Q: What does ML-r2SCAN+rVV10 give for diamond-type C(110) with a Na(110) overlayer (remark: this method failed a lab check)?
A: The work of separation is 1.76 J/m².